1. KMgRuH7 (space group C2): ML-r²SCAN incompressibility 29.2 GPa
2. tetragonal La3Mg intermetallic (space group P4/mmm, #123): ML-r²SCAN incompressibility 27.0 GPa
3. tetragonal LaRhPdAl2 intermetallic (space group P4/nmm, #129): ML-r²SCAN incompressibility 112 GPa
4. Ca4GaSn2HgN6 (space group P1): ML-r2SCAN+rVV10 incompressibility 84 GPa
5. hexagonal dimolybdenum nitride (space group P63/mmc, #194): ML-r²SCAN incompressibility 320 GPa
6. trigonal Nb19Ga5 intermetallic (space group P-3, #147): ML-r²SCAN incompressibility 170 GPa
7. hexagonal Fe6GeAs (space group P-6m2, #187): ML-r²SCAN incompressibility 141 GPa
8. ZrPdScGa (space group I-4m2): ML-r²SCAN incompressibility 114 GPa
9. orthorhombic Ca2CO4 (space group Pnma, #62): ML-r2SCAN+U incompressibility 89 GPa
10. monoclinic Hf2TaNbAlFeO12 (space group Cc, #9): ML-r2SCAN+U incompressibility 208 GPa
11. cubic Ti2BeSi (titanium beryllium silicide) (space group Fm-3m, #225): ML-r²SCAN incompressibility 136 GPa
12. Sr4Ni12Pt (space group Im-3m): ML-r²SCAN incompressibility 98 GPa
13. TlSmSe2 (space group P4/nbm): ML-r2SCAN+rVV10 incompressibility 46.6 GPa
14. YNbV7Cr7O32 (space group P63/m): ML-r2SCAN+U incompressibility 142 GPa
15. monoclinic Ga4Rh3Pt2 intermetallic (space group C2/m, #12): ML-r²SCAN incompressibility 197 GPa
16. rhombohedral La3PO3 (space group R-3, #148): ML-r²SCAN incompressibility 82 GPa